Within ML-r2SCAN meta-GGA, Mg₁₀O₂₄P₆S (P3̄, #147) (remark: without LO-TO splitting) is found to have a top optical phonon of 1169 cm⁻¹. Within ML-r2SCAN meta-GGA, a (010)-oriented surface of O₆S₂Zr (P2₁/c, #14) (from the bulk band edges) is found to have an ionization potential of 8.15 eV. Pd(111) on NaF(001) (rock salt structure) was studied in ML-r²SCAN+rVV10 with HSE06 band edges, where its electron barrier equals 4.70 eV. Within an ML model of a learned potential, glassy Ge₂₈As₂₁Sb₁₁Se₄₀ (at.%) is found to have a density of 4.75 g/cm³.